Surrogate-model predictions

Calculations on In occupying one Si site in the first coordination shell of one F atom in an interstitial position in 4H-SiC [P63mc] with ML-predicted HSE06 yield a fixed-charge binding energy (q = +1) of 0.44 eV.
With estimated r2SCAN, we obtain for interstitial C [+4] in InP [F-43m] (zinc-blende) a migration energy of 1.76 eV.